## CaCu2Sn2 (I4/mmm)
ML-r2SCAN results
ε2^inter(1.5 eV): 7.8